Estimates, from a fitted model

For each compound: ML-estimated formation enthalpy [eV per atom]; ML-estimated Debye temperature θ_D [kelvin]; ML-estimated highest phonon frequency ω_max [wavenumbers]; ML-estimated melting point [K]; ML-estimated modulus of elasticity [GPa]
SbF5: -2.26 234 750 374 34.3
Ca4SbPO: -1.83 366 400 1818 95
SmLaO3: -3.78 388 580 2512 160
Cs3CaBr5: -2.23 133 170 997 18.6
YRhO3: -2.50 472 640 2025 216
Ti4Fe3Pt3: -0.62 309 300 1640 157
MnCd2O4 [Fddd, orthorhombic]: -1.58 364 650 1483 134
ZnZrO3: -2.97 503 690 1924 198
SiAs0.8Sb0.2Ir: -0.55 361 440 1626 242
Sn13Pt3: -0.30 221 150 859 92
Mg2Sb2Te15Se26: -0.14 168 270 671 32.6
Ca5Bi4: -0.94 171 180 1500 46.8
nickel(III) oxide: -1.02 526 640 1438 194
Li3Yb2As3F24: -2.99 298 760 775 49.0
ZrI12: -0.41 98.8 240 516 12.9
TeH4S5: -0.10 199 2000 409 17.4
RbF0.1I0.9 [Fm-3m, cubic]: -1.77 114 110 894 14.1
Rb3Ba2I7: -1.90 113 110 858 15.9
Na3Sc3Bi2F18: -3.34 335 550 1061 69
K15As4O16Cl3: -1.99 282 840 1164 36.7
thallium(I) phosphate: -1.63 148 960 826 24.1
Nd9Tm2Br3O15: -3.61 324 580 2246 114
Rb3H2Cl5: -1.67 178 1200 522 17.9
CdInCl5: -1.35 167 310 678 22.9